1. β-Al0.5In0.5GaO3/β-Al0.5Ga1.5O3 heterojunction on β-Ga2O3(001): an ML model of a dielectric-dependent hybrid + SOC (remark: this method failed a lab check) conduction band offset E_c(second layer) − E_c(first layer) 0.4 eV